Properties predicted by machine learning for real and hypothetical materials (not first-principles results).

Formula; Space group; Theory; Vibrational Helmholtz free energy at 50 K [meV/atom]
Dy3Al5O12; Ia-3d; ML-r²SCAN; 80